Estimates from a network trained on simulations for materials that may not exist (not simulated directly)

Task: estimate the ML-r2SCAN+rVV10 result for amorphous Ge–Te–Se (11 at.% Ge, 41 at.% Te and 48 at.% Se) (remark: a learned potential made the glass).
Answer: density 4.94 g/cm^3

Task: estimate the ML-r2SCAN+rVV10 result for amorphous Y83Bi17 oxide (remark: a learned potential made the glass).
Answer: density 5.85 g/cm^3

Task: estimate the ML-r2SCAN+rVV10 result for amorphous Al-Si-Hf-O-N (cation ratio Al:Si:Hf = 78:16:6, N/(N+O) = 0.39) (remark: a learned potential made the glass).
Answer: density 3.62 g/cm^3

Task: estimate the ML-r2SCAN result for amorphous Fe–W–P (76 at.% Fe, 4 at.% W and 20 at.% P) (remark: a learned potential made the glass).
Answer: density 7.76 g/cm^3

Q: What does ML-r2SCAN+rVV10 give for amorphous PBaOx (P:Ba = 60:40) (remark: a learned potential made the glass)?
A: The density is 3.99 g/cm^3.

Task: estimate the ML-r2SCAN+rVV10 result for amorphous Si–Sb–Se (12 at.% Si, 68 at.% Sb and 20 at.% Se) (remark: a learned potential made the glass).
Answer: density 5.43 g/cm^3

Q: What does ML-r2SCAN+rVV10 give for amorphous titanium niobium oxide (Nb/(Ti+Nb) = 0.24) (remark: a learned potential made the glass)?
A: The density is 4.13 g/cm^3.

Q: What does ML-r2SCAN+rVV10 give for amorphous SiZrTaOx (Si:Zr:Ta = 51:29:20) (remark: a learned potential made the glass)?
A: The density is 4.18 g/cm^3.